Surrogate-model predictions

Calculations on Ag on Ce's site next to Li on Ce's site in ceria (CeO2) [Fm-3m] with ML-predicted HSE06 yield a pair binding energy ((Ag_Ce–Li_Ce)^-6 formed from Ag_Ce^-3 + Li_Ce^-3, > 0 is attractive) of -0.65 eV.

With ML-predicted HSE06, we obtain for the complex formed by Cl in an interstitial position and a Hf substitutional on Ga in monoclinic gallium oxide (remark: shallow levels aren't counted) a (+2/+1) defect level above the top of the valence band of 2.28 eV.